ML-r²SCAN+U gives triclinic MgTiV(PO₄)₂F₂ (space group P1̄, #2) a vibrational Helmholtz energy A_vib at 600 K of -7 meV per atom.
ML-DFT-r2SCAN gives AgSnF6 (space group P-1) a vibrational Helmholtz energy A_vib at 200 K of 29.9 meV per atom.
ML-r²SCAN shifted to the HSE06 gap predicts that trigonal LaGaTeO₆ (space group P3̄1c, #163) has an energy at which direct absorption first reaches 1 per micrometre of 5.74 eV.
ML-DFT-r2SCAN gives orthorhombic SrLa₃Pd (space group Cmmm, #65) a magnetization M of 0.013 μB/atom.
ML-DFT-HSE06 gives Ge6H15C2N3O8 (space group P1) a predicted minimum direct energy gap of 5.30 eV.
ML-DFT-r2SCAN predicts that Zn8MgAg2 (space group Cm) has a density of 7.38 g/cm3.
ML-r²SCAN+rVV10 gives triclinic (NH₄)₃RbSn₄Cl₁₂ (space group P1, #1) an average sound speed v_avg of 1.61 km s⁻¹.
ML-DFT-r2SCAN predicts that orthorhombic strontium digallide (space group Imma, #74) has a stiffness matrix element C66 of 38.7 GPa.
ML-r²SCAN+rVV10 gives PdS2F10 (space group P1) a largest gap in the phonon spectrum of 93 cm^-1.
ML-DFT-r2SCAN predicts that tetragonal Fe₂Ir₉Pt (space group P4/nbm, #125) has a smallest principal plasma frequency of 3.35 eV.
ML-DFT-r2SCAN gives Tb3SbO7 (space group R-3c) (remark: 4f levels left out) a predicted change in band gap per unit volumetric strain of -5.73 eV.
ML-r²SCAN+rVV10 gives tetragonal Ca₄Te₃Se (space group P4̄m2, #115) (at 300 K) a heat capacity at constant volume (C_v) of 1.01 MJ/(m³ K).